Estimates, from a fitted model

# ML-estimated volume per atom [Å³]; ML-estimated heat of formation [eV/atom]
Nb₂U₂O₇: 13.0 -3.18
Ag₃Pa₂Br₁₀I₃: 34 -1.13
AuU₂P₃: 20 -0.95
CuPuP₂Se₇: 25 -0.60
V₂ThGeO₉: 13.7 -2.70
UCuTlS₃: 23 -1.14
Si3URh5: 14.7 -0.86
K2Ni2U1.8Mo1.2O12: 15.0 -2.42
P₀.₈Pu₂.₂Cs₂Br₉: 36 -1.87
Pt₃UBa₂Te₆: 29 -1.03